# Approximate values from a learned model for materials that may not exist (not calculations)

ML-r²SCAN run on Si₀.₅₉Al₀.₂₈Ba₀.₀₇Y₀.₀₆O₁.₅₅₇N₀.₁₃₅ glass (remark: a learned potential made the glass) finished: zero-frequency dielectric constant = 6.78
ML-r²SCAN run on 69TeO₂-15ZrO₂-16SiO₂ glass (mol%) (remark: a learned potential made the glass) finished: zero-frequency dielectric constant = 16.9
ML-r²SCAN run on 69.3TeO₂-16.3Al₂O₃-14.4Nb₂O₅ glass (mol%) (remark: a learned potential made the glass) finished: zero-frequency dielectric constant = 17.0
ML-r²SCAN run on Si₀.₅₆B₀.₄₄O₀.₇₁₂N₀.₇₁₂ glass (remark: a learned potential made the glass) finished: zero-frequency dielectric constant = 5.18
ML-r²SCAN run on Sn₀.₉₅Mg₀.₀₅O₁.₂₅₄N₀.₄₆₄ glass (remark: a learned potential made the glass) finished: zero-frequency dielectric constant = 19.5
ML-r²SCAN run on amorphous Si22Se52S26 (remark: a learned potential made the glass) finished: zero-frequency dielectric constant = 5.57
ML-r²SCAN run on 40.2Al₂O₃-30.8B₂O₃-29.1HfO₂ glass (mol%) (remark: a learned potential made the glass) finished: zero-frequency dielectric constant = 8.3
ML-r²SCAN run on LaO₁.₃₄₈N₀.₁₀₁ glass (remark: a learned potential made the glass) finished: zero-frequency dielectric constant = 27.0
ML-r²SCAN run on 89ZnO-4.7In₂O₃-4.2HfO₂-2.1SnO₂ glass (mol%) (remark: a learned potential made the glass) finished: zero-frequency dielectric constant = 13.4
ML-r²SCAN run on amorphous Y47Hf30Ba23 oxide (remark: a learned potential made the glass) finished: zero-frequency dielectric constant = 17.3
ML-r²SCAN run on amorphous In43Sn36W21 oxide (remark: a learned potential made the glass) finished: zero-frequency dielectric constant = 15.3
ML-r²SCAN run on Si₉₀H₁₀ glass (ρ = 2.319 g/cm³) (remark: a learned potential made the glass) finished: zero-frequency dielectric constant = 16.0
ML-r²SCAN run on Si₀.₄₁Sr₀.₄Zr₀.₁₉O₁.₀₈₆N₀.₃₄₃ glass (remark: a learned potential made the glass) finished: zero-frequency dielectric constant = 12.2
ML-r²SCAN run on 62.6Lu₂O₃-37.4HfO₂ glass (mol%) (remark: a learned potential made the glass) finished: zero-frequency dielectric constant = 16.2
ML-r²SCAN run on 61ZnO-34SiO₂-5WO₃ glass (mol%) (remark: a learned potential made the glass) finished: zero-frequency dielectric constant = 9.1
ML-r²SCAN run on amorphous Ga67P29Ge4 oxide (remark: a learned potential made the glass) finished: zero-frequency dielectric constant = 7.9